Estimated by a model fitted to DFT

Compound & Space group & Case & Method & Binding energy (positive if they attract) (Fermi level at the host's own trapped hole's level) [eV] \\
\hline
HfO2 & Pca21 & Y on Hf's site next to interstitial Hf & ML-estimated HSE06 & 0.65 \\